Machine-learning estimates for possibly hypothetical materials (not simulated directly):

formula  symmetry  method  result
K5H3F2  Imm2  ML-HSE  electronic contribution to the dielectric constant 2.22
RbGaTi15O32  Pmm2  ML-B3LYP  electronic contribution to the dielectric constant 4.12
CdGeAs2  P213  ML-r²SCANh  electronic contribution to the dielectric constant 13.5
CaAg2(CO3)2  P-1  ML-r²SCAN  ε_∞ (r2SCAN) 3.25
CeCu2NpO2S2  P4mm  ML-HSE06, on the structure from r²SCAN+U  electronic contribution to the dielectric constant 6.32
TaZn4Co2SbO12  Fm-3m  ML-r²SCAN+U  electronic contribution to the dielectric constant 5.44
Mg3MnNiHg3Se8  P-1  ML-r²SCAN+rVV10 and HSE06  electronic contribution to the dielectric constant 7.05
Tl2SeI4  I4/mmm  ML-HSE06, on the structure from HSEsol  electronic contribution to the relative permittivity at the HSE06 level 5.92